monoclinic FeCuGeIrAu6 [C2/m, No. 12] / ML-r2SCAN / predicted E_gap: 0.00 eV